Estimates, from a fitted model

# ML-estimated band gap energy [eV]; ML-estimated modulus of elasticity [GPa]; ML-estimated total thermal conductivity [W/(cm K)]; ML-estimated Knoop hardness [GPa]; ML-estimated Debye temperature θ_D [kelvin]
LaV₀.₉₈Sb₀.₀₂O₄: 3.43, 106, 0.0472, 4.9, 381
NaLa₀.₉₇Nd₀.₀₃S₃: 2.56, 47.3, 0.0105, 1.9, 255
Y₃Ag₅SnHgSe₁₀: 1.37, 51, 0.00375, 1.6, 187
AsI₅: 1.61, 13.3, 0.0064, 0.57, 101
In₀.₀₃TeSn₀.₉₇: 0.24, 58, 0.0316, 0.52, 198
Mg₂Ge₀.₅₈Si₀.₄₂: 0.73, 107, 0.0397, 5.2, 511
Li₀.₂₂Ag₀.₇₈AlSe₂: 2.67, 48.1, 0.0068, 2.2, 218
Ca2Si3Se8: 2.86, 44.5, 0.0125, 2.2, 231
I6MgTl4: 2.86, 20.6, 0.00272, 0.45, 104
Zn₀.₈Hg₀.₂Sb: 0.48, 73, 0.0195, 2.3, 218
Bi₂TeI₂O₁₁: 3.16, 71, 0.0106, 3.3, 242
Rb₂Hf₀.₂Zr₀.₈Cl₄Br₂: 3.81, 20.3, 0.0060, 0.8, 157
CsSnCl₂.₉₄F₀.₀₆ (space group Pm3̄m, #221): 2.79, 27.4, 0.0086, 0.63, 169
K₂Ga₂S₅: 2.99, 32.9, 0.0156, 1.5, 231
Cu₂IO₃: 1.52, 59, 0.0266, 3.7, 240
CuFe₀.₉₄Mn₀.₀₆O₂: 1.28, 125, 0.062, 5.3, 420
Sb2Os2PbO9 (space group Cmc21): 1.37, 148, 0.0297, 8, 333
In₀.₀₉Ga₀.₉₁P: 2.24, 127, 0.255, 8, 423
ZnH₂SeO₅: 4.65, 67, 0.0199, 3.2, 360
TbCd₄B₃O₁₀: 3.71, 102, 0.0218, 6.1, 370
Al3In2Sb5: 1.27, 66, 0.065, 3.3, 252
DyTiNaO₄: 3.97, 157, 0.0203, 5.9, 476
RbCa₀.₉₉Tm₀.₀₁Br₃: 6.41, 23.3, 0.0083, 0.34, 161
Cs4Cu3Bi9Te17: 0.30, 37.7, 0.0051, 0.9, 144